Rough figures, taken from calculations and perturbed at random

When an oxygen atom at an interstitial site beside a Ge_Si substitution in α-quartz SiO2 is calculated with approximate HSE06, the reaction energy gain for Ge_Si(0) + O_i(-1) → Ge_Si–O_i(-1) is 0.6 eV.

We ran approximate HSE06 on a nearest-neighbor pair of a H_i interstitial and C substituting for Ga in alpha-GaN and found that its binding energy with pair and constituents neutral is 4.1 eV.

When Zr occupying one Al site paired with Y at a site normally held by Al at nearest-neighbour distance in sapphire (Al2O3) is calculated with approximate HSE06, the complex binding energy for total charge +1 is -0.16 eV.

When a complex of a Hf_Si substitution and O substituting for N in β-Si3N4 is calculated with approximate HSE06 (remark: some electrons of Hf_Si(-2) may be the host's own; the host may rearrange around O_N(-1)), the binding energy (attraction positive) for Hf_Si(-2) + O_N(-1) → Hf_Si–O_N(-3) is 2.1 eV.

When a single H interstitial and one Ga atom in place of a host Sn atom side by side in alpha-SnO (space group P4/nmm) is calculated with approximate HSE06, the Fermi-level-dependent binding energy at the valence band's top is 1.34 eV.

We ran approximate HSE06 on a Be atom occupying a C site next to a vacant C site in diamond and found that its binding energy for E_F pinned at mid-gap is 3.59 eV.

We ran approximate HSE06 on a complex of substitutional Cl on the Te sublattice and interstitial H in zinc-blende CdTe (space group F-43m) and found that its energy released by the reaction Cl_Te(+1) + H_i(+1) → Cl_Te–H_i(+2) is -0.3 eV.

When a complex of S at a Si site and a F_i interstitial in silicon is calculated with approximate HSE06, the equilibrium binding energy at the valence band's top is 0.61 eV.

We ran approximate HSE06 on the Hf_Al-Hf_Al complex in wurtzite AlN (space group P63mc) and found that its neutral-state association energy is 1.22 eV.

We ran approximate HSE06 on substitutional Mg on the Ga site as a nearest neighbour of the As monovacancy in zinc-blende GaAs (space group F-43m) (remark: v_As can rearrange into a lower defect) and found that its energy gain upon Mg_Ga(-1) + v_As(+3) → Mg_Ga–v_As(+2) is 1.15 eV.

We ran approximate HSE06 on the nearest-neighbour configuration of Te on the As sublattice and the V_Ga defect in In0.5Ga0.5As, with In and Ga in alternate (001) planes (the real alloy is mostly random) (remark: v_Ga can rearrange into a lower defect) and found that its binding energy for Te_As(+1) + v_Ga(-3) → Te_As–v_Ga(-2) is 1.02 eV.

We ran approximate HSE06 on the Al_Si-Be_Si pair in 4H-SiC and found that its binding energy with pair and constituents neutral is 0.26 eV.

When the C_S substitutional defect with C at a site normally held by S as its nearest neighbour in 2H-WS2 (space group P63/mmc) is calculated with approximate HSE06, the complex binding energy, C_S(-1) + C_S(0) → C_S–C_S(-1) is 0.8 eV.

We ran approximate HSE06 on Sr substituting for Hf directly beside La on the Zr sublattice in HfZrO4 (space group Pc) (an ordered alloy) (remark: the host may rearrange around La_Zr–Sr_Hf(+2); the host may rearrange around Sr_Hf(+2)) and found that its complex binding energy for total charge +2 is 0.47 eV.

When the first-neighbour pair formed by substitutional Ti on the Zr site and a single La atom replacing Zr in monoclinic ZrO2 (space group P21/c) is calculated with approximate HSE06, the pair binding energy (La_Zr(-1) + Ti_Zr(-1) → La_Zr–Ti_Zr(-2)) is -0.01 eV.

When Sn on Ge's site next to a vacancy of Si in zinc-blende SiGe (space group F-43m) (an ordered alloy) is calculated with approximate HSE06 (remark: Sn_Ge(0) can rearrange into a lower defect), the charge-neutral pair binding energy is 1 eV.